BaCaZr2O6 in Cmmm
functional: ML-r2SCAN shifted to the HSE06 gap
direct-transition absorption onset at α = 1 × 10⁴ cm⁻¹: 5.11 eV

Ca4MnTe5 in P3m1
functional: ML-r2SCAN+rVV10 shifted to the HSE06 gap
direct-transition absorption onset at α = 1 × 10⁴ cm⁻¹: 2.89 eV

Pu2U4Cl5F14 in P1
functional: ML-r2SCAN shifted to the HSE06 gap
direct-transition absorption onset at α = 1 × 10⁴ cm⁻¹: 0.99 eV

K3Y3NpS8 in R-3m
functional: ML-r2SCAN+rVV10 shifted to the HSE06 gap
direct-transition absorption onset at α = 1 × 10⁴ cm⁻¹: 3.24 eV

C7H5NO5Ca in P-1
functional: ML-r2SCAN+rVV10 shifted to the HSE06 gap
direct-transition absorption onset at α = 1 × 10⁴ cm⁻¹: 4.40 eV

Na2NpPTe4 in P2/m
functional: ML-r2SCAN+rVV10 shifted to the HSE06 gap
direct-transition absorption onset at α = 1 × 10⁴ cm⁻¹: 1.27 eV

Cs2LaScSe4 in P2/m
functional: ML-r2SCAN+rVV10 shifted to the HSE06 gap
direct-transition absorption onset at α = 1 × 10⁴ cm⁻¹: 2.85 eV

Ba3Sr2Mg4Nb4P2O24 in P212121
functional: ML-r2SCAN+U shifted to the HSE06 gap
direct-transition absorption onset at α = 1 × 10⁴ cm⁻¹: 4.97 eV

Rb2Ca2(CO3)3 in I213
functional: ML-r2SCAN shifted to the HSE06 gap
direct-transition absorption onset at α = 1 × 10⁴ cm⁻¹: 7.51 eV

Cu2SnPS4F in P21/c
functional: ML-r2SCAN shifted to the HSE06 gap
direct-transition absorption onset at α = 1 × 10⁴ cm⁻¹: 2.57 eV

BaCaTi2O6 in Pmc21
functional: ML-r2SCAN shifted to the HSE06 gap
direct-transition absorption onset at α = 1 × 10⁴ cm⁻¹: 4.09 eV

RaSr2MgSi2O8 in P-3
functional: ML-r2SCAN shifted to the HSE06 gap
direct-transition absorption onset at α = 1 × 10⁴ cm⁻¹: 7.08 eV